Output of a DFT surrogate for real and hypothetical materials (not simulated directly):

ML-r2SCAN meta-GGA gives Sc2PtGe (space group Amm2) a shear modulus of 51 GPa.
ML-r2SCAN meta-GGA predicts that Sr2Si (space group Fm-3m) has an electronic permittivity of 9.9.
ML-r2SCAN meta-GGA gives Zn<sub>3</sub>Sr<sub>2</sub>GePC<sub>3</sub> (space group C2) a shear modulus of 47.6 GPa.
ML-r2SCAN meta-GGA predicts that amorphous As71Mg29 oxide (remark: a learned potential made the glass) has a formation energy of -2.16 eV/atom.
ML-r2SCAN and r2SCAN+rVV10 predicts that AuInW4Se8 (space group P-42m) has an electronic permittivity of 11.2.
ML-r2SCAN meta-GGA predicts that La<sub>2</sub>Gd<sub>3</sub>Zn<sub>3</sub>Pt<sub>13</sub> intermetallic (space group C2/m) has a plasma frequency of 2.81 eV.
ML-r2SCAN+rVV10 with HSE06 band edges gives a Ga interstitial (Ga<sub>i</sub>) in Ga<sub>3</sub>AlSb<sub>4</sub> (gallium aluminum antimonide) (space group I-42m) (in the growth that favours it most) (remark: further charges may be stable) a formation energy with Fermi level in mid gap of 1.95 eV.
ML-HSE06 with spin–orbit coupling gives Zn<sub>0.875</sub>Cd<sub>0.125</sub>Se<sub>0.3125</sub>Te<sub>0.6875</sub>/MgS<sub>1−x</sub>Te<sub>x</sub> (x = 0.625) on CdSe(110) (remark: this method failed a lab check) a hole barrier from the first layer into the second of 0.72 eV.
ML-r2SCAN+U+rVV10 predicts that EuTi10Sn3S24 (space group P4mm) has a shear modulus of 24.8 GPa.
ML-r2SCAN+rVV10 predicts that melt-quenched amorphous Si<sub>0.67</sub>Y<sub>0.28</sub>Zr<sub>0.05</sub>O<sub>0.606</sub>N<sub>0.836</sub> (remark: a learned potential made the glass) has a density of 3.79 g/cm³.
ML-r2SCAN+rVV10 predicts that melt-quenched amorphous 44.9Nb<sub>2</sub>O<sub>5</sub>·55.1HfO<sub>2</sub> (remark: a learned potential made the glass) has a formation energy of -3.16 eV/atom.
ML-r2SCAN meta-GGA predicts that a film of W<sub>3</sub>Nb on a-HfO<sub>2</sub>, interfacial oxygen 2 nm⁻² (remark: a learned potential made the glass) has a unrelaxed work of separation of 3.25 J/m².